Compound & Space group & System & Method & Remark & Result \\
\hline
66Ga$_2$O$_3$–17Y$_2$O$_3$–17Al$_2$O$_3$ glass (mol%) & - & - & ML-r²SCAN with HSE06's shift & a learned potential made the glass; this method failed a lab check & estimated Tauc band gap 3.99 eV \\
TiGe$_3$O$_8$ & C222, no. 21 & calculated at 300 K & ML-r²SCAN & - & monoisotopic lattice thermal conductivity 16.7 W/mK \\
YPaO$_4$ & R-3m, no. 166 & - & ML-r²SCAN & - & valence-band hole effective mass 1.62 m_e \\
GdB$_6$ in contact with Ga$_2$AsSb(110) & - & - & ML-r²SCAN with HSE06 band edges & this method failed a lab check; 4f levels left out & electron injection barrier 0.03 eV \\